Please note that all values here are machine-learned estimates of the indicated method's results, not actual calculations or measurements. Some random noise has been added.

The ML-r²SCAN+rVV10 prediction for the relaxed film-substrate work of separation of the Cd (0001)/HfO₂ (110) (polar orthorhombic hafnia type) junction incorporating 5.5 atoms of C per square nanometre (remark: this method failed a lab check: a work of adhesion's change between two substrates) is 1.0 J/m2.
We consider Be on the Si sublattice at the junction of TaNi₃ and Si (001) (remark: an idealized interface), for which the ML-r2SCAN segregation energy per dopant atom is -2.1 eV.
For Pd at an interstitial site where ErSi (CrB type) meets Ge (110) (remark: an idealized interface), the bulk-to-interface transfer energy (dopant energy at the best interface site minus that in the semiconductor) expected from ML-r2SCAN is -1.80 eV.
If you need the total complex binding energy (summed formation energies of the neutral constituents minus that of the neutral cluster) for a cluster of one Te and three Mg substituted next to a vacancy in Ge, ML-HSE06 gives about 5.46 eV.
The short answer is that the ML-r2SCAN interface segregation energy (referenced to the dopant inside the semiconductor, negative if the best interface site attracts it) for interstitial Na at the Si (001) face beneath a layer of Ga (remark: an idealized interface) is -2.33 eV.
With the ML-r²SCAN+rVV10 functional, the relaxed work of separation for Sn (100) on Al-terminated 211 MAX-type V₂AlC (0001) with N at a dose of 7.8e14 cm^-2 trapped beneath the film (remark: this method has passed no lab check, and failed one on pairs that react) works out to 0.7 J/m2.
Estimated segregation energy per atom (most stable interface position minus a position inside the semiconductor) for a single Ga atom replacing Ge at an interface site in the Mo₃Si (A15)/Ge (001) stack (remark: an idealized interface) (ML-r2SCAN): -0.35 eV.
Q: What is the ML-HSE06 binding energy of the complex (> 0 is attractive) for neutral pair from neutral constituents for a niobium interstitial neighboring gallium replacing cadmium (Nb_i–Ga_Cd) in cubic CdTe? A: 1.5 eV.
For the impurity-modified work of separation for Nb (110) on CrB-type NbB (111) with a sheet density of 2.4e14 F atoms per cm² trapped beneath the film (remark: this method has passed no lab check, and failed one on pairs that react), the ML-r²SCAN+rVV10 value is 3.69 J/m2.
Based on ML-HSE06, the E<sub>bind</sub> for neutral pair from neutral constituents (positive if bound) for interstitial Cu next to interstitial N in rhombohedral LaAlO3 (R-3c) is estimated at 4.1 eV.
Note that the ML-HSE06 binding energy (positive if they attract) (between neutral defects) for Ge on B's site next to Si on B's site in h-BN (P63/mmc) is 1.6 eV.
We report the ML-r²SCAN+rVV10 relaxed film-substrate work of separation for an overlayer of CoAl (110) on rhombohedral MoB2-type MoB₂ (10-14) with N at 7.1 atoms per nm² at the buried interface (remark: this method has passed no lab check, and failed one on pairs that react) as 3.08 J/m2.
Turning to an extra Zr atom between lattice sites trapped by the Se4V complex in diamond-cubic Ge (Fd-3m) (remark: all defects neutral), the ML-HSE06 incremental interstitial binding energy amounts to 2.4 eV.
Method: ML-r2SCAN; property: best-site segregation energy (interface minus semiconductor interior); structure: Li at an interstitial site at the interface that Si (001) forms with Pt (remark: an idealized interface); value: -1.59 eV.
The binding energy (positive if they attract) (between neutral defects) obtained with ML-HSE06 for the Hf$_\text{i}$–Ge$_\text{In}$ center in monoclinic indium gallium zinc oxide (P2/m, no. 10, alloy in an ordered configuration) is 0.7 eV.
